Estimates, from a fitted model

# ML-estimated energy of formation [eV per atom]; ML-estimated coefficient of thermal expansion [ppm/K]; ML-estimated volume per atom [Å³/atom]; ML-estimated Debye temperature θ_D [kelvin]; ML-estimated bulk modulus [GPa]
Sc2 Zn1 -0.35 12.7 20.7 363 70
Er3 H2 Na1 O4 -2.8 14.2 12.39 388 103
Si1 Zn1 0.01 13.8 17.01 408 78
LiBr0.53I0.47 -1.6 53.1 24.4 215 22.1
cubic N2 Sm1 (Fm-3m) -1.0 11.5 12.91 409 150
tetragonal EuBr2 (europium dibromide) (P4/n) -2.4 24.1 31.8 162 28.0
Cd1 Zr3 -0.16 9.5 21.9 296 97
tetragonal S1 Zn2 (I4/mmm) -0.50 18.4 18.54 291 54
F2 S2 Zn3 -1.7 14.5 15.51 336 79
Er0.8Tb0.2Si1.67 -0.69 12.3 18.74 377 95
Zr2ScF11 -4.0 7.9 13.62 452 69
SmCoS2.782Se0.2 -1.4 12.7 18.84 322 85
Al2 Na5 0.03 44.0 30.0 242 15.4
Cu3 La4 -0.19 16.3 27.0 157 38.2
Cu3 Ge2 La3 O14 Ta1 -2.5 8.1 13.14 395 115
Na2ZrCl6 (sodium zirconium chloride) -2.1 30.4 26.4 204 14.4
Si5 V2 -0.35 10.1 13.03 759 163
CuGa2O4 (copper(II) gallate) -1.9 7.9 10.30 517 181
Ge4 Se3 -0.22 15.2 23.5 218 28.8
CeO (cerium monoxide) -3.2 11.7 16.16 386 131
As1 Os1 -0.10 8.1 15.30 322 215
Dy4 O18 Pt4 Se1 Zn1 -2.0 7.7 12.17 357 169
BiSb3O9 -1.5 7.0 12.41 424 120
Cu1 Eu4 O8 Pt1 -2.6 9.1 13.37 333 144